1. melt-quenched amorphous Zn0.74B0.26O0.05N0.72: ML-r²SCAN+rVV10 (remark: a learned potential made the glass) modulus of elasticity in tension 94 GPa
2. As3Sr2Zn2 [C2/m], P substitutional on As, in the growth that favours it most: ML-r²SCAN with HSE06 band edges (remark: further charges may be stable) defect formation energy at mid-gap 0.09 eV
3. Ag3Rh [Im-3m]: ML-r²SCAN bare plasma frequency ωpl 5.66 eV
4. CdS [P3m1], Pm on Cd's site: ML-DD-RSH-CAM (remark: further charges may be stable; 4f levels left out) (0/+1) thermodynamic transition level above the valence band edge 2.73 eV